crystal  symmetry  functional  remark  result
ordered Ta0.5Nb0.5(101)  P4/nmm  ML-r²SCAN  -  workfunction 3.91 eV
Ta2AlC/indium phosphide (100) interface  -  ML-r2SCAN with HSE06 band edges  this method failed a lab check  n-type barrier height 0.20 eV